Machine-learned estimates follow: all values approximate what the named method would give, and none is a calculation or measurement. Some random noise has been added.

For a system consisting of the amorphous TiO2/Si(001) interface with substitutional Zn on the Si site (remark: an idealized interface; a learned potential made the glass), the estimated r2SCAN interface segregation energy (lowest-energy interface site minus semiconductor bulk site) is -0.4 eV.
We report the estimated HSE06 pair binding energy (neutral charge states, negative if unbound) for Pd occupying one Ge site immediately neighbouring Ru substituting for Si in SiGe (F-43m) as 0.4 eV.
Turning to Ni(001) on Y2SiO5(-111) (X2 oxyorthosilicate structure) with 2.6 atoms/nm² of Zr where the two meet (remark: this method failed a lab check: a work of adhesion's change between two substrates), the estimated r2SCAN+rVV10 relaxed work of adhesion amounts to 2.2 J/m².
With the estimated r2SCAN+rVV10 functional, the work of separation (relaxed, with the impurity staying on whichever surface gives the lower energy) for the Pt(001)/paratellurite-type TeO2(101) interface after the addition of 5.4 atoms/nm² of N (remark: this method failed a lab check: a work of adhesion's change between two substrates) works out to about 0.2 J/m2.
